ML estimates for materials that may not exist:

ML-r2SCAN meta-GGA run on melt-quenched amorphous Cu87Y5Si8 (remark: a learned potential made the glass) finished: gravimetric density = 8.1 g/cm3
ML-r2SCAN+rVV10 run on glassy In17Se66S17 (remark: a learned potential made the glass) finished: gravimetric density = 4.5 g/cm3
ML-r2SCAN+rVV10 run on amorphous Hf66Ni34 oxide (remark: a learned potential made the glass) finished: gravimetric density = 8.8 g/cm3
ML-r2SCAN+rVV10 run on glassy As42Se31S27 (remark: a learned potential made the glass) finished: gravimetric density = 3.8 g/cm3
ML-r2SCAN+rVV10 run on glassy Zr32Ag22Te34Se12 (remark: a learned potential made the glass) finished: gravimetric density = 6.8 g/cm3
ML-r2SCAN+rVV10 run on glassy Ge58Te42 (remark: a learned potential made the glass) finished: gravimetric density = 5.5 g/cm3
ML-r2SCAN+rVV10 run on glassy 53SiO2·35CaO·12ZrO2 (remark: a learned potential made the glass) finished: gravimetric density = 3.0 g/cm3
ML-r2SCAN+rVV10 run on amorphous In76Sn12Ge12 oxide (remark: a learned potential made the glass) finished: gravimetric density = 6.6 g/cm3
ML-r2SCAN meta-GGA run on melt-quenched amorphous Ni63In20W17 (remark: a learned potential made the glass) finished: gravimetric density = 11.2 g/cm3
ML-r2SCAN+rVV10 run on glassy As17Sb15Te37Se31 (remark: a learned potential made the glass) finished: gravimetric density = 5.3 g/cm3
ML-r2SCAN+rVV10 run on glassy Ge51As5Te20Se24 (remark: a learned potential made the glass) finished: gravimetric density = 5.1 g/cm3
ML-r2SCAN+rVV10 run on glassy 41.9Nb2O5·38.7PbO·19.4Ga2O3 (remark: a learned potential made the glass) finished: gravimetric density = 5.5 g/cm3
ML-r2SCAN+rVV10 run on glassy 92.3Ta2O5·7.7WO3 (remark: a learned potential made the glass) finished: gravimetric density = 7.4 g/cm3
ML-r2SCAN+rVV10 run on amorphous Y65Zr35 oxide (remark: a learned potential made the glass) finished: gravimetric density = 5.3 g/cm3
ML-r2SCAN+rVV10 run on glassy 62.6Y2O3·37.4ZrO2 (remark: a learned potential made the glass) finished: gravimetric density = 5.2 g/cm3
ML-r2SCAN meta-GGA run on melt-quenched amorphous Co63B37 (remark: a learned potential made the glass) finished: gravimetric density = 7.9 g/cm3
ML-r2SCAN+rVV10 run on glassy Sb54Te40S6 (remark: a learned potential made the glass) finished: gravimetric density = 5.8 g/cm3
ML-r2SCAN+rVV10 run on glassy Ge16As58Te7Se19 (remark: a learned potential made the glass) finished: gravimetric density = 4.8 g/cm3
ML-r2SCAN meta-GGA run on amorphous Ni50W40B10 (remark: a learned potential made the glass) finished: gravimetric density = 14.2 g/cm3
ML-r2SCAN+rVV10 run on amorphous Hf59Al21Ba14Si6 oxide (remark: a learned potential made the glass) finished: gravimetric density = 7.2 g/cm3
ML-r2SCAN+rVV10 run on amorphous As91Fe9 oxide (remark: a learned potential made the glass) finished: gravimetric density = 4.1 g/cm3
ML-r2SCAN+rVV10 run on amorphous Hf89Pd11 oxynitride with 90% N (remark: a learned potential made the glass) finished: gravimetric density = 10.2 g/cm3
ML-r2SCAN meta-GGA run on melt-quenched amorphous Ni57W15B28 (remark: a learned potential made the glass) finished: gravimetric density = 10.7 g/cm3
ML-r2SCAN+rVV10 run on glassy 26.1B2O3·50.7CaO·16.4Al2O3·6.7Na2O (remark: a learned potential made the glass) finished: gravimetric density = 2.7 g/cm3